Estimates, from a fitted model

For each compound: ML-estimated Debye temperature [kelvin]; ML-estimated room-temperature thermal conductivity [W/(cm K)]
LuSiAg2N | 280, 0.153
Os₀.₉₇Ag₀.₀₃ | 460, 0.88
YbGe | 240, 0.135
RuMn₂ | 420, 0.176
Y₆Si₂O₁₃ | 510, 0.0340
Co₀.₉₆Cu₀.₀₄ | 450, 1.12
Cu₀.₀₅ZrTi₀.₇₅Te₂.₂₅ | 240, 0.0161
Ag₇P₃Se₁₁ | 160, 0.00308
BaZnS3 | 260, 0.0091
Si2Pt | 360, 0.301
Bi₂₀Sr₄Sb | 110, 0.067
Zn₂Rh | 330, 0.478
Ni5B6 | 650, 0.333
Pt₅Mg₃ | 290, 0.53
Ta₀.₈W₀.₂ | 270, 0.458
ZrAu2Sn | 160, 0.213
TbB2Pt3 | 310, 0.193
F₆C₄S₃ | 200, 0.0194
PdNb₂Si | 390, 0.140
Ru₂Mg | 340, 0.190
NiCu₄La (No. 216) | 280, 0.289
BaNd₄Sb₃P₁₀ | 290, 0.0129
Mn₀.₈₅Ni₀.₁₅Ge | 420, 0.064
Sr₂CuTe₀.₉₅W₀.₀₅O₆ | 390, 0.0275
Co₀.₈Mn₂.₂Ga | 410, 0.057
HfSiW | 370, 0.187
Rb₀.₇₂K₀.₂₈NiF₃ | 410, 0.0306
Na₀.₁₄Pt₀.₈₆ | 270, 0.386
Nb5Sn2In | 300, 0.086
Er2Gd3Zn24Sn3Pd6 | 290, 0.204
AlCr₂.₀₆Co₀.₉₄ | 580, 0.188
Be₂La | 330, 0.159